Estimated by a model fitted to DFT

Compound; Space group; System; Functional; Result
monoclinic HfO2; P21/c; B_Hf substitutional defect and substitutional C on the O site side by side; estimated HSE06; binding energy (positive if they attract) (B_Hf(-1) + C_O(+2) → B_Hf–C_O(+1)) 3.84 eV
4H-SiC; P63mc; As on the C sublattice paired with the Si interstitial at nearest-neighbour distance; surrogate HSE06; defect-pair binding energy for As_C(+1) + Si_i(+1) → As_C–Si_i(+2) -0.43 eV